Rough figures, taken from calculations and perturbed at random.

Approximate HSE06 predicts the substitutional impurity energy in the bulk of the silicon, referenced to the principal interfacial site for Si$_{0.5}$Ge$_{0.5}$ on (111) Si with Pb substitution for either Ge or Si at the interface (1.95·10¹⁴ at./cm²) (remark: the alloy is an ordered stand-in) to be about 0.0 eV.
Result for a Va$_{La}$ center in A-type La$_{2}$O$_{3}$, approximate PBE0 level, metastable (-2/-3) triple acceptor level above the valence band: 1.9 eV.
Method: approximate r2SCAN; property: grain boundary segregation energy for the lowest-energy site; structure: aluminum in titanium at 800 K; value: 0.08 eV.
[approximate HSE06] The dopant energy in bulk In$_{0.5}$Al$_{0.5}$As relative to bulk InP for Si incorporated on Al or In sites at the In$_{0.5}$Al$_{0.5}$As/InP(001) heterojunction interface (1.43·10¹⁴ at./cm²) is 0.17 eV.
For Va$_{W}$-mediated Pd$_{W}$ diffusion in W, the Q$_{d}$ expected from approximate r2SCAN is 4.79 eV.
For Zn incorporated on Ga or In sites at the In$_{0.5}$Ga$_{0.5}$As/InP(001) heterojunction interface (1.43·10¹⁴ at./cm²), approximate HSE06 gives the dopant energy in bulk In$_{0.5}$Ga$_{0.5}$As relative to bulk InP as -0.4 eV.
The approximate r2SCAN prediction for the migration barrier height along [0 0 1] of diffusion of interstitial zinc in Si$_{2}$N$_{2}$O (#36, orthorhombic, doubly positive) is about 1.06 eV.
The short answer is that the approximate HSE06 metastable (0/-1) acceptor level below the conduction band for the Ge$_{Si}$–Ge$_{Si}$ complex in β-Si$_{3}$N$_{4}$ (#176) is about 0.57 eV.
Approximate r2SCAN+rVV10 work of separation for Pnma YScO$_{3}$(110)/R-3 MgPdF$_{6}$(01-12): 1.56 J/m^2.
Property: barrier height for holes going from Al$_{0.375}$Ga$_{0.625}$As$_{0.8125}$Sb$_{0.1875}$ to In$_{0.5625}$Al$_{0.125}$Ga$_{0.3125}$As; system: Al0.375Ga0.625As0.8125Sb0.1875/In0.5625Al0.125Ga0.3125As on InP(001); approximate HSE06 with spin–orbit coupling value: 0.10 eV.
The approximate r2SCAN prediction for the upper limit of the migration energy within the (0 0 1) plane of diffusion of interstitial hydrogen in InGaAs$_{2}$ (#115, ordered zinc-blende, singly positive) is 0.7 eV.
Density functional theory with approximate r2SCAN puts the migration barrier in all three dimensions for diffusion of interstitial fluorine in CoSi$_{2}$ (#225, fluorite-type) (remark: The final single points moved r2SCAN's barrier by -0.30 eV, so it depends on the k-points, or on which electronic state a run finds) at 1.43 eV.
